# Machine-learning estimates for real and hypothetical materials (not simulated directly)

ML-r2SCAN+rVV10 with HSE06 band edges run on BiSbSe3 (Pnma), Ni on Bi's site, in the growth that favours it most (remark: further charges may be stable) finished: formation energy with Fermi level in mid gap = 1.0 eV
ML-r2SCAN with HSE06 band edges run on ZnGa4As4S (R3m), Ca_i center, under the most favorable growth conditions for the defect (remark: further charges may be stable) finished: formation energy with Fermi level in mid gap = 2.6 eV
ML-r2SCAN+rVV10 with HSE06 band edges run on KRb3CrPo3Te4S8 (P-1), V_Te center, under the most favorable growth conditions for the defect (remark: further charges may be stable) finished: formation energy with Fermi level in mid gap = 0.5 eV
an ML model of the study of a defect (r2SCAN, against HSE06's band edges) run on Ca3MgMo4O16 (I41/a), interstitial Na (remark: further charges may be stable) finished: defect's formation energy in mid-gap, under the growth that favours it = 0.5 eV
ML-r2SCAN with HSE06 band edges run on FeSi4As4 (P1), Se_As center, under the most favorable growth conditions for the defect (remark: further charges may be stable) finished: formation energy with Fermi level in mid gap = 0.6 eV
ML-r2SCAN with HSE06 band edges run on CsNaGe2 (P21/c), H_i center, under the most favorable growth conditions for the defect (remark: further charges may be stable) finished: formation energy with Fermi level in mid gap = 1.3 eV
ML-r2SCAN+rVV10 with HSE06 band edges run on MgGeSb2 (I-42d), H_i center, under the most favorable growth conditions for the defect (remark: further charges may be stable) finished: formation energy with Fermi level in mid gap = 1.6 eV
ML-r2SCAN+rVV10 with HSE06 band edges run on CuC2N3 (Cmcm), P_i center, under the most favorable growth conditions for the defect (remark: further charges may be stable) finished: formation energy with Fermi level in mid gap = 4.0 eV
ML-r2SCAN with HSE06 band edges run on monoclinic Bi2Te2O5(TeO3)2, H_i center, under the most favorable growth conditions for the defect (remark: further charges may be stable) finished: formation energy with Fermi level in mid gap = 0.4 eV
an ML model of the study of a defect (r2SCAN, against HSE06's band edges) run on Ag2VSiTe2S2 (C2), S_i center (remark: further charges may be stable) finished: defect's formation energy in mid-gap, under the growth that favours it = 1.7 eV
an ML model of the study of a defect (r2SCAN, against HSE06's band edges, with one trapped carrier's self-interaction removed) run on Ca11Al14O32 (C2), Au_Al center (remark: further charges may be stable) finished: defect's formation energy in mid-gap, under the growth that favours it = 3.3 eV
ML-r2SCAN with HSE06 band edges run on Mg2GeO4 (P-3m1), Al_Mg center, under the most favorable growth conditions for the defect (remark: further charges may be stable) finished: formation energy with Fermi level in mid gap = 0.1 eV
ML-r2SCAN with HSE06 band edges run on SbO(AsO4) (P212121), N_Sb center, under the most favorable growth conditions for the defect (remark: further charges may be stable) finished: formation energy with Fermi level in mid gap = 6.1 eV
ML-r2SCAN with HSE06 band edges run on Cs6Sm4Zr4W3O26 (P-1), Ba on Cs's site, in the growth that favours it most (remark: further charges may be stable) finished: formation energy with Fermi level in mid gap = -0.8 eV
ML-r2SCAN+rVV10 with HSE06 band edges run on ZrS2 (R-3m), F on S's site, in the growth that favours it most (remark: further charges may be stable) finished: formation energy with Fermi level in mid gap = 0.2 eV
ML-r2SCAN with HSE06 band edges run on ZnRh2Se4 (Fd-3m), Au_Se center, under the most favorable growth conditions for the defect (remark: further charges may be stable) finished: formation energy with Fermi level in mid gap = 1.6 eV
ML-r2SCAN with HSE06 band edges run on FeSe2 (Pnnm), F_Se center, under the most favorable growth conditions for the defect (remark: further charges may be stable) finished: formation energy with Fermi level in mid gap = 2.4 eV
ML-r2SCAN with HSE06 band edges run on BaSi4O9 (P321), P on Si's site, in the growth that favours it most (remark: further charges may be stable) finished: formation energy with Fermi level in mid gap = 0.5 eV
an ML model of the study of a defect (r2SCAN, against HSE06's band edges) run on Zn2HfO4 (I-42d), N_O center (remark: further charges may be stable) finished: defect's formation energy in mid-gap, under the growth that favours it = 2.5 eV
ML-r2SCAN with HSE06 band edges run on ErWO4Cl (C2/m), Er_Cl center, under the most favorable growth conditions for the defect (remark: further charges may be stable) finished: formation energy with Fermi level in mid gap = 2.2 eV
ML-r2SCAN with HSE06 band edges run on Y3RuO6 (R-3), O vacancy, in the growth that favours it most (remark: further charges may be stable) finished: formation energy with Fermi level in mid gap = 2.7 eV
ML-r2SCAN with HSE06 band edges run on Ba2Si3O8 (P21/c), N_O center, under the most favorable growth conditions for the defect (remark: further charges may be stable) finished: formation energy with Fermi level in mid gap = 1.6 eV
an ML model of the study of a defect (r2SCAN, against HSE06's band edges, with one trapped carrier's self-interaction removed) run on GaAl3N4 (Pm), Mg on Ga's site (remark: further charges may be stable) finished: defect's formation energy in mid-gap, under the growth that favours it = 0.5 eV
ML-r2SCAN with HSE06 band edges run on Ag2CdGeS4 (I-4), Cd on Ge's site, in the growth that favours it most (remark: further charges may be stable) finished: formation energy with Fermi level in mid gap = 1.8 eV